Q: What does ML-r2SCAN give for ScCo on top of InAlP2(001)?
A: The interfacial energy γ is -0.43 J/m2.

Q: What does ML-r2SCAN give for Ca7ZnRh4 (space group Cm, No. 8)?
A: The predicted energy band gap is 0.00 eV.

Q: What does ML-r2SCAN+rVV10 give for bilayer CoNiSe4 (remark: this method failed a lab check)?
A: The work of separation is 0.686 J/m2.

Task: estimate the ML-HSE06 result for BaTaS2N (space group Pmc21, No. 26).
Answer: predicted energy band gap 1.50 eV

Q: What does ML-DD-RSH-CAM give for a Ru self-interstitial in SrRuF6 (space group C2, No. 5) (remark: further charges may be stable)?
A: The trap level Et − Ev (+/0) is 4.08 eV.

Task: estimate the ML-r2SCAN+rVV10 result for Sr3Se2S (space group P2/m, No. 10).
Answer: formation energy per atom -2.40 eV/atom

Task: estimate the ML-r2SCAN+rVV10 with HSE06 band edges result for orthorhombic GaO2H(100) on a monoclinic YTaO4(001) substrate, coincidence cell 2.
Answer: Ev(film) - Ev(substrate) -0.43 eV

Q: What does ML-r2SCAN+rVV10 give for Ge0.17Sb0.11Te0.37Se0.35 glass (remark: a learned potential made the glass)?
A: The per-atom formation energy is -0.07 eV/atom.

Q: What does ML-r2SCAN+rVV10 with HSE06 band edges give for Cc Ga2Se3(010) on P4mm BaTiO3(210)?
A: The Ev(film) - Ev(substrate) is 2.03 eV.

Task: estimate the ML-r2SCAN result for Ba6Al2Cu8SiPd9 (space group P-43m).
Answer: plasma frequency 2.69 eV

Q: What does ML-r2SCAN give for the Al2O3/AlRu interface (remark: a learned potential made the glass; this method failed a lab check)?
A: The EWF is 3.94 eV.

Task: estimate the ML-r2SCAN, quasi-harmonic to first order result for DyAgO2 (space group P63/mmc, No. 194).
Answer: αV/3 at 300 K (r2SCAN) 3.1 ×10⁻⁶ K⁻¹

Q: What does ML-r2SCAN+rVV10 with HSE06 band edges give for tetragonal BiOCl(001) on a SrPdO3(110) (Pm-3m) substrate, coincidence cell 2?
A: The Ev(film) - Ev(substrate) is -1.40 eV.

Q: What does ML-r2SCAN give for Sn4As3 on top of 6H-SiC(0001)?
A: The interfacial energy γ is 1.56 J/m2.

Task: estimate the ML-r2SCAN+rVV10 result for C2H8N2O3 (space group Pna21).
Answer: predicted energy band gap 4.67 eV

Q: What does ML-r2SCAN give for Y2MgO2 (space group I4/mmm)?
A: The shear elastic modulus is 35.2 GPa.

Task: estimate the ML-r2SCAN+U result for CsSr2AlCo2F12 (space group P21/m, No. 11).
Answer: mh* 43 m0

Task: estimate the ML-r2SCAN+rVV10 result for the ThTe3 homobilayer (remark: this method failed a lab check).
Answer: work of separation 0.294 J/m2

Q: What does ML-r2SCAN+rVV10 with HSE06 band edges give for Pbcn Mo2C(010) on P212121 Ag2GeO3(010) (remark: this method failed a lab check)?
A: The n-type SBH is -0.07 eV.

Q: What does ML-r2SCAN give for Fe3Si on top of SiGe(001)?
A: The interfacial energy γ is 2.19 J/m2.

Q: What does ML-r2SCAN give for YC2 on top of diamond(001)?
A: The interfacial energy γ is 3.52 J/m2.

Q: What does ML-r2SCAN give for VMoNi14 (space group P4/mmm, No. 123)?
A: The plasma frequency is 2.69 eV.

Task: estimate the ML-r2SCAN result for the (010) surface of AgBiP2O7 (space group P21/c) (from the bulk band edges).
Answer: VBM depth below vacuum 6.92 eV

Q: What does ML-r2SCAN with HSE06 band edges give for Cr3Ge on top of AlSb(110) (remark: this method failed a lab check)?
A: The n-type SBH is 0.91 eV.